Values estimated by a neural network for possibly hypothetical materials (not first-principles results)

compound; space group; functional; result
Rb₆MgPb₂F₁₄; P6₃mc; ML-r²SCAN; Debye characteristic temperature 212 K
RbLuZnTe₃; Cmcm; ML-r2SCAN+rVV10 and r2SCAN; strongest IR peak position 106 cm-1